# Properties predicted by machine learning for known or invented materials (not calculations)

compound & symmetry & case & theory & result \\
\hline
NaMgPS4 & R3 & at 300 K & ML-r²SCAN+rVV10 & lattice thermal conductivity in 100 nm grains 0.9 W/(m K) \\
MgCoPdO4 & Imma, orthorhombic & - & ML-r²SCAN+U & vibrational free energy (1000 K) -188 meV/atom \\
La2NiIn3 & R-3m, rhombohedral & - & ML-DFT-r2SCAN & resistivity times mean free path along worst axis 20 ×10⁻¹⁶ Ω m² \\
trigonal BaMg2As2(0001) on a SiO2(110) [I-42d] substrate & - & - & ML-r²SCAN+rVV10 & interface dipole -3.1 eV \\
Ga9PdRh3Au3 & I-4m2 & - & ML-DFT-r2SCAN & interband ε2 (3 eV) 14 \\
Cs3AgHf2S6 & C2/m, monoclinic & vanadium dopant on a Hf site & ML-r²SCAN, against HSE06's band edges & defect's deepest level, from the nearer band edge 0.9 eV \\
C4H11BrO2S & Pmn21, orthorhombic & - & ML-r²SCAN + spin-orbit coupling & conduction spin splitting 0 meV \\
Sc3Bi2S10 & P1, triclinic & - & ML-r²SCAN+rVV10 & interband ε2 (5 eV) 9 \\
Ba3HfVOsO9 & P21, monoclinic & - & ML-r²SCAN+U and HSE06 & largest clamped film e31f 0.7 C/m² \\
CdAu2F8 & P4/mcc & - & ML-r²SCAN shifted to the HSE06 gap & onset of direct absorption at 1 per μm 4.6 eV \\
FeCo2PtN & P4/mmm, tetragonal & - & ML-DFT-r2SCAN & density 11 g/cm³ \\
AcCoPd & Imma & - & ML-DFT-r2SCAN & size of the spin polarisation at Fermi level 0 % \\